These calculated values have been blurred a little, so none is exact.

Approximate r²SCAN (VASP, relaxed) | the amorphous Ti₀.₅₀(Si,Ge)0.50 contact to Si₀.₅Ge₀.₅ with Ge replaced by C at film site 5 (neighbouring atoms 4 Ti, 1 Ge and 1 Si, sample 5) | segregation energy from the bulk | about -0.7 eV
The table lists the approximate r2SCAN segregation energy at the deepest site for the W(Ag) alloy at 800 K as -1.8 eV.
System: chlorine incorporated on the selenium sublattice neighboring a zinc monovacancy in cubic zinc(II) selenide; functional: approximate r2SCAN; metastable transition level above valence band (0/-1): about 0.01 eV.
Property: shift of the electron barrier; system: indium replacing silicon at site 1 (surrounded by 3 Ti and 3 Si) in atomic plane 1 of sample 11 of an amorphous Ti₀.₅₀Si₀.₅₀ contact on silicon; approximate HSE06 with spin–orbit coupling value: -0.03 eV.
Density functional theory with approximate r2SCAN puts the segregation energy (from the interior of Si) for O_i at the Ge/Si(001) heterointerface (1.69·10¹⁴ at./cm²) (remark: a nearly equal site gives another shift) at -0.1 eV.
What does approximate r2SCAN give for the metastable transition level above valence band (-1/-2) of magnesium incorporated on the indium sublattice neighboring zinc incorporated on the indium sublattice in bixbyite indium sesquioxide (#206)? about 0.72 eV.
For the metastable transition level below conduction band (-1/-2) of calcium incorporated on the aluminum sublattice neighboring silicon incorporated on the aluminum sublattice in corundum (aluminium oxide), approximate HSE06 yields about 1.44 eV.
Approximate HSE06 binding energy (positive if they attract) (between neutral defects) for chlorine incorporated on the oxygen sublattice neighboring silicon incorporated on the aluminum sublattice in sapphire (aluminium oxide): about 2.9 eV.
What does approximate r2SCAN give for the migration barrier (in all three dimensions) of Si migration by the interstitial mechanism in BN (F-43m, zinc-blende, charge +2)? about 5.1 eV.
The predicted segregation energy (from the interior of Si) for magnesium substituted for germanium or silicon at the interface of Si₀.₇₅Ge₀.₂₅ grown on Si(001) (1.69·10¹⁴ at./cm²) (remark: the alloy is an ordered stand-in), using approximate HSE06, is about -0.26 eV.
The energy relative to the main interface site (in place of Ga, in the interior of GaAs) for beryllium sitting on gallium or indium sites where the In₀.₅Ga₀.₅P layer meets the underlying GaAs(001) (1.56·10¹⁴ at./cm²), according to approximate r2SCAN, is about 0.02 eV.
System: crystalline TaWC₂ on top of a-ZrO₂, interfacial oxygen 7 nm⁻² (remark: a learned potential made the glass; doubtful); functional: approximate r²SCAN with HSE06 band edges; hole barrier: 3.9 eV.
In the approximate HSE06 description of nitrogen incorporated on the oxygen sublattice neighboring an oxygen monovacancy in zircon (ZrSiO₄), the metastable transition level below conduction band (-2/-3) is about 0.2 eV.
